Machine-learning estimates, not calculations

At the ML-estimated HSE06 level, a nearest-neighbor pair of substitutional P on the Si sublattice and substitutional Ge on the Si sublattice in quartz (SiO2) in P3221 shows a binding energy for E_F pinned at the conduction band's bottom of 0.53 eV.

At the estimated HSE06 level, one Fe atom in an interstitial position with the Ge_Sn substitutional defect as its nearest neighbour in rutile SnO2 shows a binding energy (positive if they attract) (Ge_Sn(0) + Fe_i(+1) → Ge_Sn–Fe_i(+1)) of 0.27 eV.

According to estimated HSE06, Be on Zr's site next to interstitial Fe in monoclinic ZrO2 has a neutral complex dissociation energy of 5.55 eV.

According to ML-predicted HSE06, the Ag_Si-Sc_C pair in 4H-SiC in P63mc has a binding energy (positive if they attract) (between neutral defects) of 3.29 eV.

According to ML-predicted HSE06, a complex of In replacing a La atom and an Y_Al substitution in rhombohedral perovskite LaAlO3 has a binding energy (positive if they attract) (In_La(0) + Y_Al(0) → In_La–Y_Al(0)) of 0.34 eV.

At the ML-predicted HSE06 level, the Lu_Hf-V_Hf pair in monoclinic HfO2 shows a binding energy when E_F lies at the host's own trapped hole's level of 0.09 eV.

At the surrogate HSE06 level, F at an O site paired with a N atom at an interstitial site in rock-salt MgO shows a binding energy evaluated at the valence band's top of -1.01 eV.

At the ML-estimated HSE06 level, the Si_Ge-Na_i pair in germanium shows a charge-neutral pair binding energy of -0.01 eV.

At the ML-predicted HSE06 level, Ca replacing a Ga atom paired with Cd substituting for Ga in beta-Ga2O3 in C2/m shows a binding energy (positive if they attract) (Ca_Ga(-1) + Cd_Ga(0) → Ca_Ga–Cd_Ga(-1)) of 0.16 eV.

According to ML-HSE06, Pd on Si's site next to interstitial vanadium (V, which isn't a vacancy) in diamond cubic Si in Fd-3m has a pair binding energy (isolated defects minus complex) for Pd_{Si}′ + vanadium_{i}^• ⇌ (Pd_{Si}–vanadium_{i})^× of 1.47 eV.

According to estimated HSE06, a single F atom replacing N in the first coordination shell of one Te atom in place of a host N atom in sinoite (Si2N2O) has an energy released by the reaction F_N(-2) + Te_N(-1) → F_N–Te_N(-3) of 0.33 eV.

At the surrogate HSE06 level, Mo on Zn's site next to Nb on Zn's site in zinc-blende ZnS in F-43m shows a charge-neutral pair binding energy of 0.42 eV.

At the ML-predicted HSE06 level, Zr on the Ga sublattice next to an extra O atom between lattice sites in wurtzite GaN in P63mc shows a neutral complex dissociation energy of 1.31 eV.

At the ML-predicted HSE06 level, substitutional Si on the Be site with the Zr_Be substitutional defect as its nearest neighbour in wurtzite BeO shows a pair binding energy at total charge -4 of 1.67 eV.

At the ML-estimated HSE06 level, the oxygen vacancy beside an As_Al substitution in θ-Al2O3 shows a pair binding energy for a Fermi level at the valence band's top of -1.86 eV.

According to estimated HSE06, a complex of substitutional Sc on the Ga site and Cd substituting for Ga at nearest-neighbour separation in zinc-blende GaP has a fixed-charge binding energy for Cd_Ga(-1) + Sc_Ga(0) → Cd_Ga–Sc_Ga(-1) of 0.03 eV.